Estimated by a model fitted to DFT

Q: What does ML-predicted HSE06 hybrid DFT give for a complex of Sb at the Hf position and P at the Si position (SbHf–PSi) in zircon-type HfSiO₄?
A: The binding energy (positive if they attract) (P_Si(+1) + Sb_Hf(+1) → P_Si–Sb_Hf(+2)) is -0.32 eV.

Q: What does ML-predicted HSE06 hybrid DFT give for a complex of Ti at the C position and Ga at the C position (TiC–GaC) in 4H-SiC (remark: shallow levels aren't counted)?
A: The transition level above valence band (+2/+1) is 0.47 eV.

Q: What does ML-HSE06 hybrid DFT give for a complex of interstitial H and S at the O position (Hᵢ–S_{O}) in polar orthorhombic HfO₂ (Pca2₁) (remark: shallow levels aren't counted)?
A: The transition level above valence band (+3/+1) is 1.83 eV.

Task: estimate the ML-HSE06 hybrid DFT result for a complex of interstitial N and F at the O position (Nᵢ–F_{O}) in ZnO.
Answer: binding energy (positive if they attract) (F_O(+1) + N_i(+1) → F_O–N_i(+2)) -0.52 eV

Task: estimate the surrogate HSE06 hybrid DFT result for a complex of interstitial Cu and Zr at the B position (Cuᵢ–Zr_{B}) in h-BN.
Answer: binding energy (positive if they attract) (Zr_B(0) + Cu_i(-1) → Zr_B–Cu_i(-1)) 1.91 eV

Q: What does ML-predicted HSE06 hybrid DFT give for a complex of Ca at the Zr position and B at the Zr position (CaZr–BZr) in baddeleyite (ZrO₂)?
A: The binding energy (positive if they attract) (between neutral defects) is 1.45 eV.

Q: What does ML-estimated HSE06 hybrid DFT give for a complex of interstitial Na and Li at the Al position (Naᵢ–Li_{Al}) in α-Al₂O₃ (R3̄c) (remark: shallow levels aren't counted)?
A: The transition level above valence band (+1/0) is 0.88 eV.

Task: estimate the estimated HSE06 hybrid DFT result for a complex of interstitial N and interstitial Cr (Nᵢ–Crᵢ) in GaN (remark: shallow levels aren't counted).
Answer: transition level above valence band (+1/0) 2.47 eV

Q: What does ML-predicted r2SCAN meta-GGA give for Mn diffusing interstitially in tetragonal SnO (singly positive)?
A: The migration barrier is 0.55 eV.

Q: What does ML-predicted HSE06 hybrid DFT give for a complex of a missing N atom and Ag at the Al position (VN–AgAl) in AlN (remark: shallow levels aren't counted)?
A: The transition level above valence band (+2/+1) is 0.57 eV.

Q: What does ML-estimated HSE06 hybrid DFT give for Ca diffusing interstitially in rhombohedral YOF (doubly positive)?
A: The migration barrier is 1.85 eV.

Q: What does ML-estimated r2SCAN meta-GGA give for migration of the Sb_{Si}–v_{Si} pair in Si (net charge 0)?
A: The migration barrier is 1.3 eV.

Task: estimate the ML-HSE06 hybrid DFT result for a complex of Sn at the Ge position and Pt at the Si position (SnGe–PtSi) in zinc-blende SiGe (ordered alloy phase).
Answer: binding energy (positive if they attract) (Pt_Si(0) + Sn_Ge(0) → Pt_Si–Sn_Ge(0)) 0.27 eV

Task: estimate the ML-estimated HSE06 hybrid DFT result for a complex of N at the O position and N at the O position (NO–NO) in bixbyite Y₂O₃.
Answer: binding energy (positive if they attract) (N_O(+1) + N_O(+2) → N_O–N_O(+3)) 3.44 eV

Q: What does ML-estimated HSE06 hybrid DFT give for Be on In's site next to Ca on In's site in bixbyite In2O3 (Ia-3)?
A: The binding energy (positive if they attract) (Be_In(+1) + Ca_In(-1) → Be_In–Ca_In(0)) is 1.1 eV.

Task: estimate the surrogate HSE06 hybrid DFT result for a complex of Nb at the Ga position and Fe at the Ga position (NbGa–FeGa) in β-Ga₂O₃.
Answer: binding energy (positive if they attract) (Fermi level at the host's own trapped hole's level) -0.3 eV

Q: What does estimated HSE06 hybrid DFT give for a complex of N at the O position and Li at the Mg position (NO–LiMg) in MgO?
A: The binding energy (positive if they attract) (Fermi level at mid-gap) is -0.63 eV.

Q: What does ML-predicted HSE06 hybrid DFT give for Mg on Ga's site next to a vacancy of P in zinc-blende GaP (F-43m) (remark: shallow levels aren't counted)?
A: The transition level below conduction band (+2/0) is 1.9 eV.

Q: What does ML-r2SCAN meta-GGA give for W diffusing interstitially in ordered crystalline ZnGaInO₄ (triply positive)?
A: The migration barrier is 1.24 eV.

Task: estimate the estimated HSE06 hybrid DFT result for a complex of Te at the O position and As at the Ge position (TeO–AsGe) in alpha-quartz GeO₂.
Answer: binding energy (positive if they attract) (between neutral defects) 1.17 eV

Q: What does ML-estimated HSE06 hybrid DFT give for a complex of interstitial K and Ga at the Sr position (Kᵢ–Ga_{Sr}) in antiferrodistortive TiSrO₃ (remark: shallow levels aren't counted)?
A: The transition level above valence band (+2/0) is 3.14 eV.

Task: estimate the ML-predicted HSE06 hybrid DFT result for Li on La's site next to interstitial Ni in hexagonal La2O3 (P-3m1).
Answer: binding energy (positive if they attract) (Fermi level at the conduction band's bottom) 0.39 eV

Task: estimate the estimated HSE06 hybrid DFT result for a complex of Mg at the Zn position and C at the Te position (MgZn–CTe) in ZnTe.
Answer: binding energy (positive if they attract) (C_Te(0) + Mg_Zn(0) → C_Te–Mg_Zn(0)) 0.45 eV

Task: estimate the surrogate HSE06 hybrid DFT result for a complex of interstitial F and Na at the Hf position (Fᵢ–Na_{Hf}) in ZrHfO₄ (Pc) (ordered alloy phase) (remark: shallow levels aren't counted).
Answer: transition level above valence band (-1/-2) 1.37 eV

Q: What does ML-estimated HSE06 hybrid DFT give for a complex of S at the P position and Nb at the In position (SP–NbIn) in InP?
A: The binding energy (positive if they attract) (Fermi level at the valence band's top) is -0.93 eV.

Q: What does surrogate HSE06 hybrid DFT give for a complex of interstitial Ni and Si at the Al position (Niᵢ–Si_{Al}) in AlAs?
A: The binding energy (positive if they attract) (Si_Al(+1) + Ni_i(0) + 2 e⁻ → Si_Al–Ni_i(-1)) is 0.16 eV.

Q: What does surrogate HSE06 hybrid DFT give for Na on Sn's site next to Nb on Sn's site in rutile SnO2 (P42/mnm)?
A: The binding energy (positive if they attract) (Na_Sn(+1) + Nb_Sn(+1) → Na_Sn–Nb_Sn(+2)) is 0.36 eV.

Task: estimate the ML-estimated HSE06 hybrid DFT result for a complex of In at the Ga position and an As-on-Ga antisite (InGa–AsGa) in GaAs (remark: shallow levels aren't counted).
Answer: transition level below conduction band (+1/0) 0.54 eV

Q: What does ML-predicted r2SCAN meta-GGA give for migration of the Li_{Si}–v_{Si} pair in C54 TiSi₂?
A: The migration barrier is 1.15 eV.

Q: What does surrogate HSE06 hybrid DFT give for La on Cu's site next to interstitial F in Cu2O (Pn-3m)?
A: The binding energy (positive if they attract) (La_Cu(0) + F_i(-1) → La_Cu–F_i(-1)) is 0.8 eV.

Q: What does ML-estimated HSE06 hybrid DFT give for F on C's site next to interstitial Li in C (Fd-3m) (remark: shallow levels aren't counted)?
A: The transition level above valence band (0/-1) is 3.26 eV.